Values estimated by a neural network for possibly hypothetical materials (not simulated directly)

Ge1 Mo1 V2 in Fm-3m by ML-r2SCAN, quasi-harmonic to first order => mean linear thermal expansion coefficient at 300 K from r2SCAN 8 10⁻⁶/K
Au1 Cu1 O4 Y2 in P-6m2 by ML-r2SCAN => mean linear CTE at 300 K 3 10⁻⁶/K
Fe6 Ge4 Tb1 in R-3m by ML-r2SCAN, quasi-harmonic to first order => mean linear thermal expansion coefficient at 300 K from r2SCAN 13 10⁻⁶/K
Zr7TaSnHg21 in Pm by ML-r2SCAN => mean linear CTE at 300 K 17 10⁻⁶/K